Au(111)/MnF2(101) / ML-r2SCAN+rVV10 / minimum interfacial distance 2.57 Å
La2Zr2O7(110)/BaS(100) / ML-r2SCAN+rVV10 / minimum interfacial distance 2.53 Å